ML estimates for real and hypothetical materials.

ML-r2SCAN+U shifted to the HSE06 gap run on BaNi₂TeO₆ in R3, rhombohedral finished: absorption threshold for vertical transitions at α = 10 μm⁻¹ = 4.67 eV
ML-r2SCAN+rVV10 shifted to the HSE06 gap run on C₆O₂H₄ in P2₁/c, monoclinic finished: absorption threshold for vertical transitions at α = 10 μm⁻¹ = 3.34 eV
ML-r2SCAN+rVV10 shifted to the HSE06 gap run on Fr6Cs9La5Bi10O30 in P-3m1 finished: absorption threshold for vertical transitions at α = 10 μm⁻¹ = 4.32 eV
ML-r2SCAN+rVV10 shifted to the HSE06 gap run on C₁₅H₁₂F₂O₂ in P1̄, triclinic finished: absorption threshold for vertical transitions at α = 10 μm⁻¹ = 4.04 eV
ML-r2SCAN shifted to the HSE06 gap run on Bi₂PtPb₂Br₂O₆ in P4/mbm, tetragonal finished: absorption threshold for vertical transitions at α = 10 μm⁻¹ = 3.46 eV
ML-r2SCAN shifted to the HSE06 gap run on Tl₂BeSiS₄ in I4̄2m, tetragonal finished: absorption threshold for vertical transitions at α = 10 μm⁻¹ = 3.11 eV
ML-r2SCAN shifted to the HSE06 gap run on Cs₄RbNp₃O₁₂ in Immm, orthorhombic finished: absorption threshold for vertical transitions at α = 10 μm⁻¹ = 4.27 eV
ML-r2SCAN shifted to the HSE06 gap run on YGaV2O8 in P-3m1 finished: absorption threshold for vertical transitions at α = 10 μm⁻¹ = 5.13 eV
ML-r2SCAN shifted to the HSE06 gap run on CuNi2F6 in P42/mnm finished: absorption threshold for vertical transitions at α = 10 μm⁻¹ = 5.70 eV
ML-r2SCAN shifted to the HSE06 gap run on KMg₃GaHf₃O₁₀(OH)₂ in P1, triclinic finished: absorption threshold for vertical transitions at α = 10 μm⁻¹ = 6.72 eV
ML-r2SCAN+rVV10 shifted to the HSE06 gap run on F₂₄H₂₄MnN₆O₄ in P1̄, triclinic finished: absorption threshold for vertical transitions at α = 10 μm⁻¹ = 6.76 eV
ML-r2SCAN shifted to the HSE06 gap run on CsRb₃MgF₆ in R3̄c, rhombohedral finished: absorption threshold for vertical transitions at α = 10 μm⁻¹ = 9.03 eV
ML-r2SCAN shifted to the HSE06 gap run on CsNpAlO4 in Pmma finished: absorption threshold for vertical transitions at α = 10 μm⁻¹ = 4.28 eV
ML-r2SCAN shifted to the HSE06 gap run on CuGaMo2O8 in I4/mmm finished: absorption threshold for vertical transitions at α = 10 μm⁻¹ = 1.92 eV
ML-r2SCAN+rVV10 shifted to the HSE06 gap run on C2H6ClCuN7 in P21/c finished: absorption threshold for vertical transitions at α = 10 μm⁻¹ = 3.65 eV
ML-r2SCAN shifted to the HSE06 gap run on KLi₂InCl₆ in I4/m, tetragonal finished: absorption threshold for vertical transitions at α = 10 μm⁻¹ = 5.64 eV